A fitted model's guesses for materials that may not exist.

AuGa2O4 (space group No. 122) by ML-r²SCAN → vibrational free energy (600 K) -69 meV/atom
PbNd2NiO5 (space group No. 127) by ML-r²SCAN → vibrational free energy (600 K) -101 meV/atom
K4Li4Te4Mo3H12Ir2 (space group No. 1) by ML-r²SCAN → vibrational free energy (600 K) -25 meV/atom
Sc2CuTiS5 (space group Cmc21) by ML-r²SCAN → vibrational free energy (600 K) -109 meV/atom
GaIr2O6 (space group P42/mnm) by ML-r²SCAN → vibrational free energy (600 K) -16 meV/atom
Zn(OH)2 (zinc dihydroxide) (space group No. 14) by ML-r²SCAN → vibrational free energy (600 K) 74 meV/atom
SbLuO3 (space group Pnma) by ML-r²SCAN → vibrational free energy (600 K) -88 meV/atom
CuGaO2 (copper(I) gallium oxide) (space group No. 194) by ML-r²SCAN → vibrational free energy (600 K) -53 meV/atom
ordered Al0.75Ga0.25As0.25P0.75 (space group No. 215) by ML-r²SCAN → vibrational free energy (600 K) -81 meV/atom
MoO3 (molybdic anhydride) (space group No. 62) by ML-r2SCAN+rVV10 → vibrational free energy (600 K) -31 meV/atom
La5Cu4Si2Pt4 (space group No. 139) by ML-r²SCAN → vibrational free energy (600 K) -209 meV/atom
Bi3SbSe6 (space group No. 8) by ML-r2SCAN+rVV10 → vibrational free energy (600 K) -235 meV/atom
Zr4ZnPdPt6 (space group Imm2) by ML-r²SCAN → vibrational free energy (600 K) -193 meV/atom
La2ThIn2Cu2Se3 (space group No. 12) by ML-r2SCAN+rVV10 → vibrational free energy (600 K) -212 meV/atom
MgInRhS4 (space group P4122) by ML-r²SCAN → vibrational free energy (600 K) -103 meV/atom
In4Ga8Te2SeS9 (space group No. 3) by ML-r2SCAN+rVV10 → vibrational free energy (600 K) -162 meV/atom
MgCa4O5 (space group P3m1) by ML-r²SCAN → vibrational free energy (600 K) -56 meV/atom
LaTiVO6 (space group P-1) by ML-r2SCAN+rVV10 → vibrational free energy (600 K) -45 meV/atom
AgSn (space group No. 11) by ML-r²SCAN → vibrational free energy (600 K) -257 meV/atom
InGePS (space group P3m1) by ML-r2SCAN+rVV10 → vibrational free energy (600 K) -137 meV/atom
Sc12SiSn2Te12 (space group P3m1) by ML-r2SCAN+rVV10 → vibrational free energy (600 K) -181 meV/atom
Ga2Hf2S7 (space group No. 12) by ML-r²SCAN → vibrational free energy (600 K) -130 meV/atom
Rb3CoO4 (space group Imm2) by ML-r²SCAN → vibrational free energy (600 K) -139 meV/atom
NAu4 (space group No. 87) by ML-r²SCAN → vibrational free energy (600 K) -213 meV/atom
Ba6PtRu2O12Br2 (space group No. 164) by ML-r²SCAN → vibrational free energy (600 K) -117 meV/atom
NiMnFeNbO6 (space group No. 146) by ML-r²SCAN → vibrational free energy (600 K) -43 meV/atom
Y3BiS6 (space group Ia-3) by ML-r²SCAN → vibrational free energy (600 K) -147 meV/atom
AlNbO4 (aluminum orthoniobate) (space group No. 30) by ML-r²SCAN → vibrational free energy (600 K) -9 meV/atom
Cu2SeO (space group No. 139) by ML-r²SCAN → vibrational free energy (600 K) -139 meV/atom
La3IrSb (space group No. 62) by ML-r2SCAN+rVV10 → vibrational free energy (600 K) -251 meV/atom
ScAsO3 (space group No. 62) by ML-r2SCAN+U → vibrational free energy (600 K) -46 meV/atom
ordered CdTe0.5Se0.25S0.25 (space group No. 1) by ML-r2SCAN+rVV10 → vibrational free energy (600 K) -222 meV/atom